Neither calculated nor measured, every value below is a machine-learned model's estimate of what the named method would find. Some random noise has been added.

Question: For the Au_i defect located at the silicon(111)/Nb6C5 boundary (remark: an idealized interface), what is the segregation energy per dopant atom in surrogate r2SCAN meta-GGA? Answer: -3.17 eV.
We consider a layer of ruthenium aluminide (110) on a substrate of orthorhombic perovskite-type yttrium orthoaluminate (100) with N at a dose of 6.6e14 cm^-2 sandwiched between them (remark: this method failed a lab check: a work of adhesion's change between two substrates), for which the surrogate r²SCAN+rVV10 relaxed separation work is 1.2 J/m2.
For the tin(100)/W5Si3-type pentamolybdenum trisilicide (101) interface with 1.00 ML of Cl (remark: not checked against measurements), the surrogate r2SCAN meta-GGA relaxed separation work is about 0.6 J/m2.
The relaxed separation work that surrogate r2SCAN meta-GGA assigns to the aluminum(111)/hafnium oxide (101) (tetragonal zirconia type) stack with N at 0.57 monolayer coverage between the layers (remark: not checked against measurements) is about 2.6 J/m2.
System: the interface between gold(001) and V-ended aluminium diboride-type vanadium diboride (0001) containing Cl impurities at 2.2e14 cm⁻² (remark: not checked against measurements); functional: surrogate r2SCAN meta-GGA; work of separation (relaxed, with the impurity staying on whichever surface gives the lower energy): 2.52 J/m2.
Surrogate r2SCAN meta-GGA puts the interfacial work of separation (both surfaces relaxed, impurity retained by the one that binds it more strongly) for the nickel monoaluminide (110)/β-YF3-type yttrium fluoride (010) junction incorporating a sheet density of 1.3e15 O atoms per cm² (remark: not checked against measurements) at 0.8 J/m2.
